Predictions of a model fitted to DFT (not simulated directly)

Task: estimate the ML-r2SCAN+rVV10 with HSE06 band edges result for the KO(010)/c-BN(110) heterojunction.
Answer: ΔEc (KO relative to BN) 1.45 eV

Q: What does ML-DFT (r2SCAN) give for YTiZn3 [Cmcm, No. 63]?
A: The 700–1350 nm absorption cross section per volume of a sphere in water in the small-particle limit is 5.85 μm²/μm³.